Estimates for ideal, clean interfaces

| Compound | Theory | Remark | Work of separation [J/m²] |
|---|---|---|---|
| I41md niobium arsenide (001)/Fm-3m lutetium nitride (100) junction | ML-r2SCAN+rVV10 | this method failed a lab check: work of separation | 4.2 |
| P6/mmm TaB2(10-12) on P42/mnm SnO2(100) | ML-r2SCAN+rVV10 | this method failed a lab check: work of separation | 3.1 |